ML estimates for known or invented materials:

Rb2LuInO4 in R-3 by ML-DFT-r2SCAN (remark: without LO-TO splitting) => highest zone-center phonon 547 cm-1